Output of a DFT surrogate for known or invented materials (not calculations).

We ran ML-r²SCAN on the (100) surface of SiGe7MoO19 (P41212) (from the bulk band edges) and found that its valence band maximum below the vacuum level is 8.50 eV.
When a Si_O center in H4 O4 Si3 (P2_1) is calculated with ML-HSE (remark: further charges may be stable), the trap level Et − Ev (+/0) is 2.52 eV.
When Fm-3m Al(110) on P-4m2 InGaAs2(001) [zincblende (100)] is calculated with ML-r2SCAN+rVV10 with HSE06 band edges (remark: this method failed a lab check), the electron Schottky barrier is 0.15 eV.
We ran ML-r²SCAN on the cobalt–silicon anti-site defect pair in cobalt disilicide (Cmce) (charge: 0) and found that its total energy change on exchanging the positions of two nearby atoms is 2.94 eV.
When Ba and Sn on each other's sites in BaRuSn3 (Pm-3n) (charge: 0) is calculated with ML-r²SCAN, the total energy change on exchanging the positions of two nearby atoms is 1.91 eV.
When the (110) surface of YPd5Al (P4/mmm) is calculated with ML-r²SCAN, the surface energy γ is 1.59 J/m^2.
We ran an ML model of the study of adsorption in HSE06+D4 (starting from r2SCAN's structures) on the (001) surface of Ag3 F8 Te1 (C222) and found that its ΔE_ads(CO) at the HSE06-D4 level is -0.57 eV.
We ran ML-r2SCAN+rVV10 on As3 Ca2 Ga1 In1 Pt1 (P-6m2) and found that its E_f is -0.89 eV/atom.